# A fitted model's guesses

[ML-DFT-r2SCAN] BaLa5S8 (space group I-4): Debye temperature ΘD based on the mean phonon frequency ⟨ω⟩ = 301 K
[ML-DFT-r2SCAN] monoclinic Sc4Pt3Au (space group #10): lowest plasmon energy = 11.7 eV
[ML-r2SCAN+rVV10] amorphous In15As7Sb12Te66 (at.%) (remark: a learned potential made the glass): avg. bond length = 2.852 Å
[ML-DFT-r2SCAN] hexagonal YRh6SiP3 (space group #187): product of electrical resistivity ρ and carrier mean free path λ = 19.4 ×10⁻¹⁶ Ω m²